Estimated by a model fitted to DFT

compound & functional & remark & work of separation [J/m2] \\
\hline
tetragonal CdZnTe$_2$(112) [zincblende (110)] with a cubic BaF$_2$(110) overlayer & ML-r2SCAN+rVV10 & - & 0.57 \\
P63/mmc Cr2AlC(0001) on I4/m Nb5Se4(110) & ML-r2SCAN+rVV10 & - & 2.62 \\
CoAl(110) on Sn-ended Ti2SnC(0001) (211 MAX structure) & ML-r2SCAN+rVV10 & this method has passed no lab check, and failed one on pairs that react & 2.68 \\
orthorhombic CaTiO$_3$(010) with a rhombohedral NdAlO$_3$(01$\bar{1}$2) overlayer & ML-r2SCAN+rVV10 & - & 2.25 \\
orthorhombic Y$_3$Ge$_5$(001) with a hexagonal Tc(10$\bar{1}$0) overlayer & ML-r2SCAN+rVV10 & - & 3.33 \\
orthorhombic BaPd(111) with a hexagonal ZrB$_2$(11$\bar{2}$0) overlayer & ML-r2SCAN+rVV10 & - & 2.22 \\
cubic BP(110) with a tetragonal CuAu(001) overlayer & ML-r2SCAN+rVV10 & this method failed a lab check: work of separation & 2.49 \\
hexagonal Ti$_2$AlC(0001) with a FeB-type ZrGe(110) overlayer & ML-r2SCAN+rVV10 & - & 3.27 \\
P6/mmm VB2(10-12) on Pm-3n Mo3Si(111) & ML-r2SCAN+rVV10 & - & 4.95 \\
Pm-3m TiRe(100) on I-4m2 KGa3(112) & ML-r2SCAN+rVV10 & this method failed a lab check: work of separation & 3.1 \\
tetragonal Ba$_2$OTe(001) with a tetragonal Ba$_2$HfS$_4$(001) overlayer & ML-r2SCAN+rVV10 & - & 0.76 \\
orthorhombic PbBr$_2$(001) with a cubic LuPd(111) overlayer & ML-r2SCAN+rVV10 & this method failed a lab check: work of separation & 1.08 \\
orthorhombic BaPd(010) with a cubic Pd$_{13}$Te$_3$(100) overlayer & ML-r2SCAN+rVV10 & - & 2.09 \\
orthorhombic Sr$_3$P$_4$(010) with a bcc V(100) overlayer & ML-r2SCAN+rVV10 & this method failed a lab check: work of separation & 2.58 \\
Fd-3m ZnGa2O4(111) on P-3m1 Ba5Nb4O15(0001) & ML-r2SCAN+rVV10 & - & 2.15 \\
cubic HfB$_{12}$(110) with a bcc V(100) overlayer & ML-r2SCAN+rVV10 & - & 6.9 \\